These calculated values have been blurred a little, so none is exact

According to approximate r²SCAN, interstitial potassium diffusion in bixbyite In2O3 (q=+1) has a migration barrier (in all three dimensions) of 2.06 eV.

According to approximate HSE06, Ga on As's site next to interstitial Li in zinc-blende GaAs in F-43m has a binding energy (positive if they attract) (between neutral defects) of 1.16 eV.

At the approximate HSE06 level, a nitrogen substitutional on oxygen next to a tantalum substitutional on zirconium (NO–TaZr) in monoclinic ZrO2 shows a binding energy (positive if they attract) (N_O(-1) + Ta_Zr(+1) → N_O–Ta_Zr(0)) of 0.2 eV.

According to approximate HSE06, a rhenium substitutional on molybdenum next to a selenium substitutional on sulfur (ReMo–SeS) in 2H-MoS2 (remark: the donor level of Re_Mo is probably too deep) has a binding energy (positive if they attract) (Re_Mo(+1) + Se_S(0) → Re_Mo–Se_S(+1)) of 0.01 eV.